Rough figures, taken from calculations and perturbed at random

* HfO2 [Pca21], Y on Hf's site next to a vacancy of O: approximate HSE06 binding energy of the complex (positive means attraction) for Y_Hf⁻ + v_O⁺ ⇌ (Y_Hf–v_O)⁰ 0.39 eV